formula; space group; case; method; remark; result
Mo in Rh at 600 K; -; -; ML-r2SCAN; -; free energy of segregation to grain boundaries -0.2 eV
triclinic Zn4Al2K3Po6; P-1, triclinic; V_Po; ML-HSE06; further charges may be stable; transition level above valence band (+1/0) 0.3 eV
monoclinic ZnNi2Y2(021) surface; C2/c, monoclinic; -; ML-r2SCAN; -; work function 3.3 eV
triclinic PuNpK2S4; P-1, triclinic; -; ML-r2SCAN and r2SCAN+rVV10; -; electronic permittivity 5.9
tetragonal ordered Ga0.5Al0.5P; P-4m2, tetragonal; Mo_Ga; ML-HSE06; further charges may be stable; transition level above valence band (0/-1) 1.7 eV
CuAu(101) deposited on lead(II) oxide (001); -; -; ML-r2SCAN+rVV10 with HSE06 band edges; -; electron barrier 0.9 eV
film of orthorhombic barium titanate (100) on Cs2PtC2(10-10); -; -; ML-r2SCAN+rVV10 with HSE06 band edges; -; valence offset (film less substrate) -3.2 eV
trigonal C12H14GeCl2N2; P-3, trigonal; -; ML-r2SCAN+rVV10; -; electron effective mass 4 m_e
tetragonal HfFr4Te4; I-42m, tetragonal; -; ML-r2SCAN+rVV10; -; formation energy -1.2 eV/atom
film of arsenic telluride (001) on indium phosphide (111)B; -; -; ML-r2SCAN+rVV10 with HSE06 band edges; -; valence offset (film less substrate) 0.2 eV
triclinic Co5H5PIBr; P-1, triclinic; -; ML-r2SCAN+rVV10; -; electron effective mass 5 m_e
monoclinic Al14Mg3O24; Cm, monoclinic; vanadium substituting for magnesium; ML-r2SCAN with HSE06 band edges; further charges may be stable; transition level above valence band (0/-1) 6.1 eV
cubic Cu3TaLi4P4(100) surface; P-43m, cubic; -; ML-r2SCAN+rVV10; -; surface energy 0.9 J/m2
trigonal SnSr5Te6(0001) surface; P-3m1, trigonal; -; ML-r2SCAN+rVV10; -; ionization potential 5.2 eV
germanium channel with an a-Ba2La2O5 dielectric; -; -; ML-r2SCAN with hybrid band edges; "a learned potential made the glass; this method failed a lab check"; electron barrier 2.1 eV
triclinic TiGa2CaO6; P1, triclinic; -; ML-r2SCAN; -; electron effective mass 4 m_e
triclinic ordered LiMg0.4Zn0.6AlS3; P-1, triclinic; V_Li^{0}, Li-rich; ML-r2SCAN; -; formation energy 3.8 eV
strontium carbonate (001) grown on zirconium triselenide (001); -; -; ML-r2SCAN+rVV10; this method failed a lab check; work of separation 0.3 J/m²
trigonal ZrSrSO6; P312, trigonal; -; ML-r2SCAN; -; electronic permittivity 3.3
SiGe (Ge fraction 0.5)–SiGe (Ge fraction 0.59375) heterointerface, pseudomorphic on Si0.5Ge0.5(001); -; -; ML-HSE06+SOC; this method failed a lab check; electron barrier from the first layer into the second 0.1 eV
amorphous Ta77Si12Cu6Ni5; -; -; ML-r2SCAN; a learned potential made the glass; density 14.7 g/cm³
Ba4NiZn3Si19; R3c; (12-32) surface; ML-r2SCAN; -; surface energy 0.9 J/m2
zirconium carbide (100)/Bi2OS2(001) stack; -; -; ML-r2SCAN+rVV10 with HSE06 band edges; this method failed a lab check; electron barrier -0.2 eV
monoclinic FeGeNiPt; P21/m, monoclinic; -; ML-r2SCAN; -; bulk modulus 185 GPa
monoclinic Bi2Rh2Ba; P21/m, monoclinic; -; ML-r2SCAN; -; estimated band gap 0.0 eV
monoclinic Bi2H6C9SO3; C2, monoclinic; -; ML-HSE06; -; estimated band gap 2.8 eV
In0.5Ga0.5As0.9375Sb0.0625–GaAsSb (Sb fraction 0.625) heterointerface, pseudomorphic on In0.25Ga0.75As(001); -; -; ML-HSE06+SOC; this method failed a lab check; hole barrier from the first layer into the second -0.5 eV
tetragonal InReTi2(102) surface; P4/mmm, tetragonal; -; ML-r2SCAN; -; work function 4.6 eV
cubic AlLiC4P4; P-43m, cubic; V_Li^{0}, Li-rich; ML-r2SCAN; -; formation energy 3.7 eV
cubic IrRuMgSb; F-43m, cubic; -; ML-r2SCAN; -; bulk modulus 196 GPa
amorphous Hf10P21N69 (at.%); -; -; ML-r2SCAN; "a learned potential made the glass; the modulus is about 15% above a fully relaxed glass's"; Young's modulus 146 GPa
amorphous (TiO2)0.535(HfO2)0.289(Al2O3)0.07(SiO2)0.107; -; -; ML-r2SCAN; a learned potential made the glass; static dielectric constant 19